Learned estimates of DFT results for known or invented materials (not simulated directly)

We ran ML-DFT-r2SCAN on amorphous SiO2/HfO2 with an oxide layer of 75% In and 25% Ag (remark: a learned potential made the glass; this method failed a lab check; the HfO2 is largely crystalline) and found that its threshold-voltage change (ΔVTH) is -0.48 V.
When SnMg3Te4 (Pmn21) (at 300 K) is calculated with ML-r2SCAN+rVV10, the isotopically pure lattice thermal conductivity is 2.7 W m-1 K-1.
We ran ML-r2SCAN+rVV10 on Y2Co2Se5 (No. 12) and found that its estimated band gap is 0.4 eV.
When the (02-27) face of MgZn2O3 (No. 164) is calculated with ML-DFT-r2SCAN, the ionization potential (IP) is 5.3 eV.
When In2AsP(001) contacted by Pt5Ga3 is calculated with ML-r2SCAN with HSE06 band edges (remark: this method failed a lab check), the Ec − EF at the interface is 0.0 eV.
We ran ML-DFT-HSE06 on the (021) face of EuYGe2O7 (No. 5) (from the bulk band edges) and found that its ionization potential (IP) is 8.1 eV.
We ran ML-r2SCAN+rVV10 on amorphous Fe50Zn34Zr16 oxide (remark: a learned potential made the glass) and found that its mass per unit volume is 5.4 g/cm3.
When the tin monosulfide monolayer/antimony(0001) interface is calculated with ML-r2SCAN+rVV10, the Wad (unrelaxed) is 0.3 J m⁻².